| formula | symmetry | system | method | ionization potential [eV] |
|---|---|---|---|---|
| Ba₂TlSbO₆ | R3̄, no. 148 | (101̄1)-oriented surface | ML-r2SCAN | 4.61 |
| Zn₂Na₃SbO₆ | R3̄c, no. 167 | (112̄0)-oriented surface | ML-r2SCAN | 4.57 |
| C12H14N2O | P-1 | (10-1) surface | ML-r2SCAN+rVV10 | 5.01 |
| Li2Ca6Mg3TiS12 | C2/m | (11-2) surface | ML-r2SCAN | 5.24 |
| NbZn₂InS₄ | Ama2, no. 40 | (110)-oriented surface | ML-r2SCAN+rVV10 | 5.34 |
| Sn₂MgCa₃S₈ | C2/c, no. 15 | (311̄)-oriented surface | ML-r2SCAN | 5.76 |
| Al₄B₂TeSe₂S₆ | P2₁/c, no. 14 | (101̄)-oriented surface | ML-r2SCAN+rVV10 | 5.97 |
| Ta₂TiZnO₈ | C2/c, no. 15 | (010)-oriented surface | ML-r2SCAN+rVV10 | 7.86 |
| orthorhombic perovskite strontium hafnate | Pnma, no. 62 | (101)-oriented surface | ML-r2SCAN+rVV10 | 5.10 |
| PdGd₄O₇ | P1̄, no. 2 | (100)-oriented surface | ML-r2SCAN | 5.07 |
| WLuN₃ | R3m, no. 160 | (011̄2)-oriented surface | ML-r2SCAN | 4.85 |
| CaMg4CN2 | P-3m1 | (02-21) surface | ML-r2SCAN | 2.82 |